Rough figures, taken from calculations and perturbed at random.

What does approximate r2SCAN+rVV10 with HSE06 band edges give for the valence band lineup (Mo<sub>0.75</sub>W<sub>0.25</sub>Te<sub>2</sub> measured from WSi<sub>2</sub>N<sub>4</sub>) of the 2D heterostructure WSi<sub>2</sub>N<sub>4</sub>/Mo<sub>0.75</sub>W<sub>0.25</sub>Te<sub>2</sub> (remark: this method failed a lab check: barrier for holes)? 0.98 eV.
Next is the 2D heterostructure PtTeS/MoSe<sub>2</sub> (remark: this method failed a lab check: barrier for holes), where approximate r2SCAN+rVV10 with HSE06 band edges puts the valence band lineup (MoSe<sub>2</sub> measured from PtTeS) at about 0.90 eV.
In approximate r2SCAN+rVV10 with HSE06 band edges, the valence band lineup (HfSe<sub>3</sub> measured from GeI<sub>2</sub>) associated with the 2D heterostructure GeI<sub>2</sub>/HfSe<sub>3</sub> (remark: this method failed a lab check: barrier for holes) is about 0.39 eV.
Turning to BiTeCl on InSe (remark: this method failed a lab check: barrier for holes), the approximate r2SCAN+rVV10 with HSE06 band edges valence band lineup (InSe measured from BiTeCl) amounts to 0.5 eV.
The approximate r2SCAN+rVV10 with HSE06 band edges functional places the valence band lineup (MoSeTe measured from Mo<sub>0.25</sub>W<sub>0.75</sub>S<sub>2</sub>) for Mo0.25W0.75S2 on MoSeTe (remark: this method failed a lab check: barrier for holes) at about 1.18 eV.
The approximate r2SCAN+rVV10 with HSE06 band edges result for the valence band lineup (WSTe measured from MoSi<sub>2</sub>N<sub>4</sub>) of the 2D heterostructure MoSi<sub>2</sub>N<sub>4</sub>/WSTe (remark: this method failed a lab check: barrier for holes) is about 1.6 eV.
